| compound | space group | theory | result |
|---|---|---|---|
| monoclinic CuSbS3 | P21/c, monoclinic | ML-r2SCAN | ε_elec from r2SCAN 10 |
| apatite-type Sr5(AsO4)3F | - | ML-HSE06 | ion-clamped dielectric constant 2.8 |
| monoclinic Na3LiPt2O6 | C2/m, monoclinic | ML-r2SCAN | ion-clamped dielectric constant 4.7 |
| monoclinic MgSiSbP | Cc, monoclinic | ML-HSE06 | ion-clamped dielectric constant 9 |
| SrCeAgS3 | P-3m1 | ML-HSE06 | ion-clamped dielectric constant 5.2 |
| triclinic K4HfS4 | P-1, triclinic | ML-r²SCAN and r²SCAN+rVV10 | ion-clamped dielectric constant 3.2 |
| orthorhombic Ra2U2Mn3Se3O16 | Imma, orthorhombic | ML-r²SCAN+U | ion-clamped dielectric constant 4.0 |
| tetragonal Hf2AlIn4BO13 | P4, tetragonal | ML-r²SCANh | ion-clamped dielectric constant 4.0 |
| Rb2LiSc3S6 | R3m | ML-r2SCAN | ε_elec from r2SCAN 5.4 |
| orthorhombic BaNiPuS3 | Cmcm, orthorhombic | ML-r²SCAN and r²SCAN+rVV10 | ion-clamped dielectric constant 11 |
| rhombohedral CaHf2O5 | R-3, rhombohedral | ML-r2SCAN | ion-clamped dielectric constant 3.8 |
| orthorhombic Ba2LaGa3Te8 | Ama2, orthorhombic | ML-HSE06 | ion-clamped dielectric constant 7.2 |
| monoclinic W7MoSi16O48 | P21/m, monoclinic | ML-r2SCAN | ion-clamped dielectric constant 3.4 |
| tetragonal NaGdW2O8 | I-4, tetragonal | ML-HSE06 | ion-clamped dielectric constant 3.6 |
| triclinic CuAs2F12 | P-1, triclinic | ML-HSE06 | ion-clamped dielectric constant 2.1 |
| rhombohedral Sr2CaGe2F14 | R32, rhombohedral | ML-r2SCAN | ε_elec from r2SCAN 2.0 |
| tetragonal Ba2Al2Hg3GeS10 | I-42m, tetragonal | ML-r2SCAN | ion-clamped dielectric constant 5.5 |
| orthorhombic TlCu2VSe4 | Ama2, orthorhombic | ML-r2SCAN | ε_elec from r2SCAN 8 |
| orthorhombic KScCl4 | Pbcn, orthorhombic | ML-HSE06 | ion-clamped dielectric constant 2.7 |
| monoclinic ErTiO3Br | C2/m, monoclinic | ML-HSE06 | ion-clamped dielectric constant 4.2 |
| tetragonal CdSi2O5 | I4/mcm, tetragonal | ML-HSE06 | ion-clamped dielectric constant 2.8 |
| rhombohedral Mg2In3CrTe8 | R-3m, rhombohedral | ML-HSE06 | ion-clamped dielectric constant 9 |
| tetragonal Zn2BrF3 | P42/nmc, tetragonal | ML-HSE06 | ion-clamped dielectric constant 2.8 |
| orthorhombic Cs8Ag4InAl3As8 | P222, orthorhombic | ML-r2SCAN | ε_elec from r2SCAN 6.9 |